Estimated by a model fitted to DFT

| Compound | Space group | System | Functional | Remark | Result |
|---|---|---|---|---|---|
| 4H-SiC | P63mc | Al on C's site next to N on C's site | surrogate HSE06 | shallow levels aren't counted | transition level above valence band (+2/+1) 0.42 eV |
| monoclinic ZrO2 | P21/c | In on Zr's site next to Y on Zr's site | ML-estimated HSE06 | shallow levels aren't counted | transition level above valence band (0/-2) 1.17 eV |
| sphalerite ZnTe | - | B on Zn's site next to interstitial Na | ML-predicted HSE06 | shallow levels aren't counted | transition level above valence band (+2/0) 1.61 eV |
| HfO2 | Pca21 | Hf on O's site next to a vacancy of O | ML-predicted HSE06 | shallow levels aren't counted | transition level above valence band (-3/-4) 5.7 eV |
| rutile tin(IV) oxide | P42/mnm | complex formed by antimony substituting for tin and molybdenum substituting for tin (Sb_Sn–Mo_Sn) | estimated HSE06 | shallow levels aren't counted | transition level above valence band (+3/+2) 1.67 eV |
| Cu2O | Pn-3m | C on Cu's site next to N on O's site | ML-estimated HSE06 | shallow levels aren't counted | transition level above valence band (+1/0) 0.09 eV |
| monoclinic gallium sesquioxide | - | complex formed by an interstitial nickel atom and nitrogen substituting for oxygen (Ni_i–N_O) | ML-predicted HSE06 | shallow levels aren't counted | transition level above valence band (+3/+2) 0.96 eV |
| Si2N2O | Cmc21 | C on O's site next to Li on Si's site | ML-HSE06 | shallow levels aren't counted | transition level above valence band (+1/0) 1.88 eV |